Formula; Space group; Functional; Volume per atom [Å³/atom]
CoMg15O16; P4/mmm; ML-r²SCAN+U; 9.29
Li3Tl9In4Ni12Pt4; P3m1; ML-r²SCAN+rVV10; 16.8